Surrogate-model predictions

With ML-estimated r2SCAN+rVV10, we obtain for trigonal Ta2N (10-10) deposited on trigonal Tm2O2S (01-11) (remark: this method failed a lab check: work of separation) a work of separation W_sep of 2.36 J m-2.
With ML-estimated r2SCAN+rVV10, we obtain for C-terminated W2C (110) (ζ-Fe2N type) covered by Co (0001) (remark: this method has passed no lab check, and failed one on pairs that react) a work of separation W_sep of 3.54 J m-2.
With ML-estimated r2SCAN+rVV10, we obtain for cubic Pb (110) deposited on tetragonal MgH2 (100) (remark: this method failed a lab check: work of separation) a work of separation W_sep of 0.32 J m-2.
With ML-estimated r2SCAN+rVV10, we obtain for cubic HoTl (100) deposited on orthorhombic PtGe (011) a work of separation W_sep of 3.2 J m-2.
Calculations on orthorhombic Ga (100) deposited on cubic YRh2 (111) with ML-estimated r2SCAN+rVV10 yield a work of separation W_sep of 3.26 J m-2.
With ML-estimated r2SCAN+rVV10, we obtain for orthorhombic K2PtS2 (001) deposited on orthorhombic Ba2ZnSb2 (010) a work of separation W_sep of 0.34 J m-2.
With ML-estimated r2SCAN+rVV10, we obtain for hexagonal Pd2Si (0001) deposited on monoclinic TaTe2 (20-1) a work of separation W_sep of 1.29 J m-2.
With ML-estimated r2SCAN+rVV10, we obtain for I4/mmm Ba2ZnN2(101) on R-3m RbLuS2(0001) a work of separation W_sep of 0.9 J m-2.
With ML-estimated r2SCAN+rVV10, we obtain for tetragonal PdHg (101) deposited on cubic PtSn2 (110) a work of separation W_sep of 1.65 J m-2.
Calculations on cubic BP (111)B deposited on hexagonal InGaO3 (0001) with ML-estimated r2SCAN+rVV10 yield a work of separation W_sep of 2.83 J m-2.
Calculations on orthorhombic PtSi (100) deposited on hexagonal Ti2InN (0001) with ML-estimated r2SCAN+rVV10 yield a work of separation W_sep of 4.45 J m-2.
Calculations on rhombohedral TlSbTe2 (11-20) deposited on cubic Li2Te (110) with ML-estimated r2SCAN+rVV10 yield a work of separation W_sep of 0.48 J m-2.
Calculations on rhombohedral Sr3V2O8 (0001) deposited on tetragonal ZnF2 (101) with ML-estimated r2SCAN+rVV10 yield a work of separation W_sep of 0.71 J m-2.
Calculations on cubic Ba3SnO (111) deposited on cubic Ni (111) with ML-estimated r2SCAN+rVV10 yield a work of separation W_sep of 2.52 J m-2.
With ML-estimated r2SCAN+rVV10, we obtain for Pt(001) on YTaO4(010) (M′-fergusonite structure) (remark: this method failed a lab check: a work of adhesion's change between two substrates) a work of separation W_sep of 0.85 J m-2.
Calculations on cubic PtAl (110) deposited on tetragonal SrNb4O6 (001) with ML-estimated r2SCAN+rVV10 yield a work of separation W_sep of 2.06 J m-2.
With ML-estimated r2SCAN+rVV10, we obtain for cubic ErMg (110) deposited on orthorhombic Mo2C (010) a work of separation W_sep of 3.73 J m-2.
Calculations on tetragonal CuAl2 (110) deposited on cubic KZnF3 (100) with ML-estimated r2SCAN+rVV10 (remark: this method failed a lab check: work of separation) yield a work of separation W_sep of 1.34 J m-2.
With ML-estimated r2SCAN+rVV10, we obtain for hexagonal LaZn5 (11-21) deposited on orthorhombic Ti9Se2 (010) a work of separation W_sep of 2.26 J m-2.
With ML-estimated r2SCAN+rVV10, we obtain for monoclinic Lu2WO6 (001) deposited on rhombohedral BiAlO3 (11-20) a work of separation W_sep of 2.64 J m-2.
With ML-estimated r2SCAN+rVV10, we obtain for R-3m Bi(01-12) on P-3m1 Co2AlSi2(0001) a work of separation W_sep of 1.34 J m-2.
Calculations on orthorhombic RuB2 (110) deposited on cubic LaPt2 (100) with ML-estimated r2SCAN+rVV10 yield a work of separation W_sep of 3.15 J m-2.
With ML-estimated r2SCAN+rVV10, we obtain for P63/mmc Cd(10-10) on Pm-3m CsAu(110) (remark: this method failed a lab check: work of separation) a work of separation W_sep of 0.75 J m-2.
With ML-estimated r2SCAN+rVV10, we obtain for Im-3m W(111) on P4/nmm BaHBr(001) (remark: this method failed a lab check: work of separation) a work of separation W_sep of 0.61 J m-2.